Estimates, from a fitted model

For each compound: ML-estimated band gap [eV]; ML-estimated fusion temperature [K]
Ca₄Cd₉O₁₇ 2.50 1462
Tb₆CdSe₁₄Si₂ 2.05 1458
Sr₂ZnO₂Cu₁.₉₉Mg₀.₀₁Se₂ 2.23 1508
Ge₀.₀₁Pb₀.₉₉Se₀.₉₇S₀.₀₃ 0.24 1298
MnH₈C₄O₇ 4.16 519
RbSmZnTe₃ 1.72 1317
BiSI0.76Cl0.24 1.59 825
FeI₂O₈ 2.19 789
CdCl₀.₅Br₁.₅ 4.76 816
B₀.₀₈C₉.₉₂H₁₀S 2.63 426
CsYZnSe2.1S0.9 2.72 1501
SrDy₂NiO₅ 2.53 2294
Bi₁.₈Ta₀.₂GdO₄Cl 2.55 1478
Cs4Sn3PbBr12 (space group Pnma) 1.81 747
BaLa₂Zr₃S₁₀ (space group C222) 1.64 1754
Ba₂Ni(SeO₃)₃ 3.72 1207